Machine-learning estimates, not calculations

I4/mcm dinickel boride (110)/Fd3̄m bismuth ruthenate (111) interface by ML-estimated r²SCAN+rVV10 -> work of separation per unit area 2.61 J m⁻²
In(101) on Sc-ended ScB2(0001) (aluminium diboride structure) by ML-estimated r²SCAN+rVV10 (remark: this method has passed no lab check, and failed one on pairs that react) -> interface separation energy 2.34 J m⁻²
Immm Na₂PtO₂(011)/P4/nmm Ba₂OTe(001) interface by ML-estimated r²SCAN+rVV10 -> work of separation per unit area 0.69 J m⁻²
Pm3̄m PrCd(111)/Pbcm lead(II) oxide (100) interface by ML-estimated r²SCAN+rVV10 (remark: this method failed a lab check: work of separation) -> work of separation per unit area 0.98 J m⁻²